Predictions of a model fitted to DFT for known or invented materials (not simulated directly):

a (0 1 0)-oriented NaMoTcO₇ surface (space group Cmc2₁) was studied in ML-r2SCAN+U+rVV10, where its surface energy γ equals 0.27 J m⁻².
Within ML-r2SCAN+rVV10, amorphous hafnium magnesium yttrium oxide (Mg/(Hf+Mg+Y) = 0.39, Y/(Hf+Mg+Y) = 0.11) (remark: a learned potential made the glass) is found to have an energy of formation from the elements of -3.50 eV atom⁻¹.
Within ML-DFT (r2SCAN), Cu2InAlSeS3 (space group P1) is found to have a mh* of 1.14 mₑ.
Within ML-DFT (r2SCAN), a dilute Rh impurity in face-centered cubic palladium is found to have an impurity solution energy relative to its pure element of 0.22 eV.
hexagonal Zr₂InN(101̄0) with an orthorhombic Mg₂SiO₄(101) overlayer was studied in ML-r2SCAN+rVV10 (remark: this method failed a lab check), where its ideal work of separation (W_sep) equals 1.46 J m⁻².
The (02-21) surface of La2Y2O5(O2) (space group P-3m1) was studied in ML-RPBE, where its O adsorption energy (RPBE) equals 1.84 eV.
Within ML-r2SCAN+rVV10, Sr₄Co₂Bi₄S₁₃ (space group P1̄) is found to have an electron band mass of 6.8 mₑ.
Cs₃Mg₆TlCl₁₆ (space group C2/m) was studied in ML-hybrid DFT (HSE06), where its predicted energy band gap equals 5.52 eV.